Values estimated by a neural network for real and hypothetical materials:

Formula, Functional, Remark, Gravimetric density [g cm⁻³]
amorphous Ge42S44Te14, ML-r2SCAN+rVV10, a learned potential made the glass, 3.8
amorphous Hf73Si20Nb7 oxide, ML-r2SCAN+rVV10, a learned potential made the glass, 7.6